| crystal | space group | system | theory | remark | result |
|---|---|---|---|---|---|
| AsBi$_3$Ca$_5$S$_6$Te$_2$ | #25 | (100) face | ML-r2SCAN+rVV10 | - | surface energy 0.55 J/m² |
| Al$_3$Sc$_2$Si$_2$ | #12 | (20$\bar{1}$) face | ML-BEEF-vdW, on RPBE's structures | - | adsorption energy of O by BEEF-vdW -1.85 eV |
| glassy Si–Al–Zr–O–N (24.1 at.% Si, 6.7 at.% Al, 4.6 at.% Zr, 58.8 at.% O and 5.8 at.% N) | - | - | ML-r2SCAN with HSE06's shift | a learned potential made the glass; this method failed a lab check | predicted Tauc gap 5.14 eV |
| amorphous Lu59Zr26Y9Hf6 oxynitride with 35% N | - | - | ML-DFT-r2SCAN | a learned potential made the glass | static dielectric constant 20.7 |
| Ag$_4$AlBa$_2$Ga$_3$ | #115 | - | ML-DFT-r2SCAN | - | predicted band gap 0.00 eV |
| glassy Si–Ta–Al–O (19.9 at.% Si, 8.5 at.% Ta, 4.2 at.% Al and 67.4 at.% O) | - | - | ML-DFT-r2SCAN | a learned potential made the glass | formation energy -2.93 eV/atom |
| amorphous Ta55Ge45 oxide | - | - | ML-r2SCAN+rVV10 | a learned potential made the glass | formation energy -2.48 eV/atom |
| BaSi/Ge(001) interface | - | - | ML-r2SCAN with HSE06 band edges | this method failed a lab check | electron barrier 0.47 eV |
| AgAl3 | I4/mmm | - | ML-DFT-r2SCAN | - | resistivity at 300 K 4.8 μΩ cm |
| SiC(110) (F$\bar{4}$3m)/trigonal Ag$_2$BaS$_2$(0001) | - | - | ML-r2SCAN+rVV10 with HSE06 band edges | - | valence offset (film less substrate) -0.06 eV |
| CsZr10N8 | P63/mmc | - | ML-r2SCAN+rVV10 | - | formation energy -1.63 eV per atom |
| C$_{16}$Nb$_7$ScTa$_2$Ti$_6$ | #2 | - | ML-DFT-r2SCAN | - | shear modulus 210 GPa |
| InGaAs (56.25% In)/AlSb heterojunction (substrate: InP(001)) | - | - | ML-HSE06 + SOC | this method failed a lab check | electron barrier from the first layer into the second 0.88 eV |
| As$_3$Ga$_2$K$_3$ | #11 | - | ML-r2SCAN+rVV10 | - | formation energy -0.62 eV per atom |
| LaBiO3 | Pnma | (210) surface, from the bulk band edges | ML-DFT-HSE06 | - | ionization potential 5.46 eV |
| C$_4$H$_8$Br$_2$Te$_2$Zn | #4 | - | ML-r2SCAN+rVV10 | - | hole mass 2.89 m_e |
| In | I4/mmm | dilute Ga solute | ML-DFT-r2SCAN | - | heat of solution from its element 0.41 eV |
| SrCa3SnSi | R-3m | (10-17) surface | ML-RPBE | - | adsorption energy of H by RPBE -0.23 eV |
| F$_7$Hg$_3$Rb | #12 | lanthanum-on-mercury substitution (La$_\text{Hg}$) | ML-DFT-HSE06 | further charges may be stable | transition level above valence band (+1/0) 2.74 eV |
| glassy GaGeSb (atomic ratio Ga:Ge:Sb = 11:14:75) | - | - | ML-DFT-r2SCAN | a learned potential made the glass | static dielectric constant 30.3 |
| Al$_2$Co$_3$Ge$_2$ | #160 | (11$\bar{2}$0) face | ML-DFT-r2SCAN | - | work function 4.76 eV |
| C$_2$Mn$_3$ | #62 | - | ML-DFT-r2SCAN | - | formation energy 0.05 eV per atom |
| NaSbO3/CaHfO3 on NdScO3(001) | - | - | an ML model of a dielectric-dependent hybrid + SOC | this method failed a lab check | hole barrier from the first layer into the second -0.24 eV |
| amorphous HfO$_2$ covered by crystalline Hf$_3$TiN$_4$, interfacial oxygen 2 nm⁻² | - | - | ML-DFT-r2SCAN | a learned potential made the glass | unrelaxed work of separation 4.36 J/m² |